Machine-learning estimates, not calculations

When P migration by the interstitial mechanism in SiO2 (P3221) (α-quartz, charge +3) is calculated with surrogate r2SCAN, the migration barrier is 1.31 eV.